{"compound": "Cd2MgSSe2", "space_group": "R-3m, #166", "method": "ML-r²SCAN", "isotropic average of the lattice thermal conductivity tensor at 300 K without isotopic disorder (phonon Boltzmann equation, r2SCAN meta-GGA) [W/(m K)]": 2.12}
{"compound": "GeO60Ti23Zn12", "space_group": "Cm, #8", "system": "for T = 300 K", "method": "ML-r²SCAN", "lattice thermal conductivity κ_pure of isotopically pure material [W/(m K)]": 4.4}